Estimates, from a fitted model

For each compound: ML-estimated atomic volume [Å³ per atom]; ML-estimated point of fusion [kelvin]; ML-estimated Hill shear modulus [GPa]
Co₃Sn₁.₀₁In₀.₉₉S₂ (#166), 15.72, 1238, 60
V₂FeLiO₇, 12.13, 1201, 40.5
NaHoHgSe₃, 25.8, 1190, 18.0
Ce₃Ni₂Pb₁.₄Sn₅.₆, 24.1, 1295, 35.4
Ca₅Sr₂As₂Se₃O₁₃, 15.98, 1533, 32.7
V₂Ca₄O₉ (#14), 13.81, 1672, 40.2
CrNdAsN, 16.49, 1783, 61
NiCoGe (#194), 11.62, 1260, 64
Cu2GaF6, 12.04, 1001, 28.0
La0.15Sm0.85AlO3, 10.70, 2126, 118
Dy₂Eu₂B₅ClO₁₂, 12.34, 1606, 51
AsPH4Cl6, 20.3, 270, 4.43
Rb₂SiHgSe₄ (#121), 29.9, 955, 10.2
NaH2OF, 10.34, 574, 13.6
Re₃PrH₆O₁₅ (#14), 12.93, 746, 15.9
OsRb₂O₃, 18.51, 1160, 20.1
Ag₂Rb₃Cl₅, 29.2, 682, 8.1
Rb2Na3V3O10, 15.99, 963, 17.8
V₀.₉₅Ti₀.₀₅Mo₄, 15.15, 2455, 109
Na₂CsSNO₃, 16.87, 883, 16.0
Cs4MnBr6, 39.9, 823, 6.9
TaNa₂B₃O₈, 11.65, 1257, 31.9
Ca₂NiO₆H₆, 8.74, 1003, 32.3
Cd₃PBrO₄, 15.78, 1317, 24.3
SrCr2HfO6, 11.10, 2512, 112
Cu2P7H27N9 (P-1), 10.58, 447, 9.1
Zn₂Sr₂Sb₂O, 23.8, 1379, 29.4
Tl₂CuC₂Pt₆, 15.15, 1229, 43.6
MgK₂GeO₄, 15.49, 1536, 26.7
Er₂Ba₃S₆, 27.7, 1933, 29.0
BrH₅N₂F₄, 11.33, 253, 5.7
Ti5.024Al0.3192In0.1368Si2.52, 15.73, 2111, 87